These calculated values have been blurred a little, so none is exact.

Approximate r2SCAN with HSE06 band edges electron barrier for a Ru contact to Ge(001): about 0.53 eV.
In the case of Tl in place of Ge or Si at the interface of Ge on Si(001) (1.69×10¹⁴ per cm²), the segregation energy (from the interior of Ge) from approximate hybrid DFT (HSE06) is about 0.1 eV.
When the N_{O}-V_{O} associate in magnesium oxide MgO is treated with approximate hybrid DFT (HSE06), the binding energy (positive if they attract) (Fermi level at the conduction band's bottom) is -0.15 eV.
If you need the top of the highest hop in which the guest moves for diffusion of oxygen-site nitrogen via oxygen vacancies in bixbyite Sc2O3 (singly positive), approximate DFT (r2SCAN) gives about 0.96 eV.
Estimated work of separation for P4/mbm Ta3B2(110) grown on P6/mmm NbAu2(11-20) (approximate r2SCAN+rVV10): 5.50 J/m².
The approximate DFT (r2SCAN) functional places the transition level above valence band (+3/+2) for the As_{C}-S_{C} associate in diamond (C) (remark: As_C–S_C(+3) may not be converged) at 0.15 eV.
